Surrogate-model predictions

monoclinic hafnium dioxide in P2_1/c, no. 14, In–Li defect pair (InHf–LiHf) by ML-predicted DFT-HSE06 => pairing energy for neutral pair from neutral constituents (positive = bound) 1.01 eV
alpha-Al2O3 in R-3c, As on Al's site next to Te on O's site by ML-DFT-HSE06 => pairing energy for As_Al′′′ + Te_O^× → (As_Al-Te_O)′′′ (positive = bound) 1.34 eV
3C-carborundum in F-43m, no. 216, Ba–O defect pair (Ba_C–O_i) by surrogate DFT-HSE06 => pairing energy for neutral pair from neutral constituents (positive = bound) 1.4 eV